Estimates for ideal, clean interfaces

## Fm-3m Co2MnGa(111) on P63/mmc Mg(10-10)
ML-r2SCAN+rVV10 results
separation work: 3 J/m^2

## I41/amd MoB(001) on P63mc ZnO(10-10)
ML-r2SCAN+rVV10 results
remark: this method failed a lab check: work of separation
separation work: 1.7 J/m^2

## hexagonal YB2(10-10)/hexagonal InGaO3(10-10) interface
ML-r2SCAN+rVV10 results
remark: this method failed a lab check: work of separation
separation work: 2.8 J/m^2

## cubic HfRu(110)/orthorhombic Ag3Sn(001) interface
ML-r2SCAN+rVV10 results
separation work: 2.7 J/m^2

## P4/mmm Sr2Nb5O9(001) on Ia-3 AgSbF6(100)
ML-r2SCAN+rVV10 results
remark: this method failed a lab check: work of separation
separation work: 2.9 J/m^2

## cubic Nb3Sn(100)/tetragonal Zr2Si(101) interface
ML-r2SCAN+rVV10 results
separation work: 3.8 J/m^2

## NiAl(110) on NiSi2(111) (fluorite structure)
ML-r2SCAN+rVV10 results
remark: this method has passed no lab check, and failed one on pairs that react
ideal work of separation (W_sep): 2.5 J/m^2

## P42/mnm MoO2(100) on Fm-3m SrF2(111)
ML-r2SCAN+rVV10 results
remark: this method failed a lab check: work of separation
separation work: 0.5 J/m^2

## tetragonal ZnGa2Te4(100)/monoclinic Ga4GeO8(001) interface
ML-r2SCAN+rVV10 results
separation work: 0.3 J/m^2

## trigonal CaCd2Sb2(0001)/cubic InP(111)B interface
ML-r2SCAN+rVV10 results
separation work: 1.1 J/m^2

## Ta(110) coating on Ta2C(01−11) (anti-CdI2 structure)
ML-r2SCAN+rVV10 results
remark: this method has passed no lab check, and failed one on pairs that react
ideal work of separation (W_sep): 4.5 J/m^2

## Ia-3 Lu2O3(100) on Fm-3m Cs2ZrCl6(100)
ML-r2SCAN+rVV10 results
separation work: 0.6 J/m^2

## Pt3Sn(111) coating on SiC(11−20) (4H structure)
ML-r2SCAN+rVV10 results
remark: this method failed its lab check
ideal work of separation (W_sep): 3.3 J/m^2

## P21/c La2SiO5(010) on Fm-3m Rb2S(111)
ML-r2SCAN+rVV10 results
separation work: 0.7 J/m^2

## F-43m GaP(100) on Fd-3m Si(100)
ML-r2SCAN+rVV10 results
separation work: 2.4 J/m^2

## tetragonal Ta2B(101)/cubic VN(100) interface
ML-r2SCAN+rVV10 results
separation work: 4 J/m^2